{"compound": "Ba2RuIrGe2 (100)", "space_group": "P-4m2, no. 115", "method": "ML-r2SCAN", "work function φ [eV]": 2.74}
{"compound": "YInPo2", "space_group": "R-3m, no. 166", "method": "ML-r2SCAN+rVV10", "ΔHf [eV/atom]": -0.90}
{"compound": "Ca3TeS2 (110)", "space_group": "Cmc21, no. 36", "method": "an ML model of the study of adsorption in HSE06 (starting from r2SCAN's structures)", "adsorption energy E_ads of H at the HSE06 level [eV]": 1.39}
{"compound": "Na4WSe4S", "space_group": "Pnma", "system": "(101) surface", "method": "ML-r2SCAN+rVV10", "γ_surf [J m-2]": 0.30}
{"compound": "Sr2CaWO6", "space_group": "P21/c", "method": "ML-r2SCAN", "electron band mass [m_0]": 1.11}
{"compound": "TiCr4FeRu15", "space_group": "P4mm, no. 99", "method": "ML-r2SCAN", "modulus of rigidity [GPa]": 142}
{"compound": "ZrSiS/monolayer GaTe contact", "method": "ML-r2SCAN+rVV10 with HSE06 band edges", "remark": "this method failed a lab check", "ΦBn [eV]": 1.21}
{"compound": "SbAsSe3", "space_group": "Pnma, no. 62", "system": "H interstitial", "method": "an ML model of the study of a defect (r2SCAN+rVV10, against HSE06's band edges)", "remark": "further charges may be stable", "formation energy of the defect with the Fermi level at mid-gap, under growth conditions that favour it [eV]": 1.11}